Machine-learning estimates, not calculations

| compound | space group | system | method | result |
|---|---|---|---|---|
| 4H-SiC | P63mc | Cl on C's site next to interstitial Fe | ML-HSE06 | binding energy (positive if they attract) (Fermi level at the conduction band's bottom) 1.06 eV |
| hafnium dioxide | Pca2_1, no. 29 | vacancy on the O sublattice neighboring the vanadium interstitial | surrogate HSE06 | binding energy (positive if they attract) (v_O(0) + vanadium_i(0) → v_O–vanadium_i(0)) 1.17 eV |